Estimated by a model fitted to DFT

{"compound": "zinc-blende GaAs", "space_group": "F-43m", "system": "Ga on As's site next to Ge on Ga's site", "method": "ML-estimated HSE", "binding energy for n-type limit, E_F = E_c (energy cost of separating the pair) [eV]": 1.16}
{"compound": "monoclinic zirconium dioxide", "system": "C-In pair (C(O)–In(Zr))", "method": "surrogate HSE", "remark": "shallow levels aren't counted", "triple donor level (+2/+3) above E_v [eV]": 2.98}